According to ML-r²SCAN+U shifted to the HSE06 gap, orthorhombic CaCoSiO₄ (Pnma, no. 62) has a refractive index at 589 nm of 1.76.